Formula  Space group  Functional  Electronic band gap at the r2SCAN+SOC level [eV]
Cs$_{3}$NaTh$_{2}$O$_{6}$  No. 12  ML-r²SCAN + spin-orbit coupling  3.49
CsSnI$_{2}$Cl  No. 123  ML-r²SCAN + spin-orbit coupling  0.12
CaZn$_{4}$O$_{5}$  No. 156  ML-r²SCAN + spin-orbit coupling  1.37
TlGaGeS$_{3}$  No. 11  ML-r²SCAN + spin-orbit coupling  0.89
Mg3Te2S  P3m1  ML-r²SCAN + spin-orbit coupling  2.06
C$_{14}$H$_{24}$Cl$_{2}$Br$_{4}$O$_{10}$  No. 2  ML-r²SCAN + spin-orbit coupling  3.94
BaSbSe$_{2}$F  No. 195  ML-r²SCAN + spin-orbit coupling  1.70
Cs$_{4}$Re$_{6}$Se$_{13}$  No. 15  ML-r²SCAN + spin-orbit coupling  1.34
Rb$_{2}$BaThO$_{4}$  No. 10  ML-r²SCAN + spin-orbit coupling  3.07
MgSnGeMo$_{3}$O$_{12}$  No. 2  ML-r²SCAN + spin-orbit coupling  1.12
Ag$_{5}$PSe$_{4}$Cl$_{2}$  No. 38  ML-r²SCAN + spin-orbit coupling  1.09
ZnSbTaO$_{6}$  No. 163  ML-r²SCAN + spin-orbit coupling  3.25
KCa(NH)(NH$_{2}$)  No. 62  ML-r²SCAN + spin-orbit coupling  2.34
NaAg$_{2}$AsCl$_{6}$  No. 146  ML-r²SCAN + spin-orbit coupling  3.03
K$_{2}$Ge$_{3}$Sb$_{3}$  No. 58  ML-r²SCAN + spin-orbit coupling  0.91
H$_{22}$C$_{23}$I$_{2}$N$_{6}$O$_{7}$  No. 26  ML-r²SCAN + spin-orbit coupling  1.79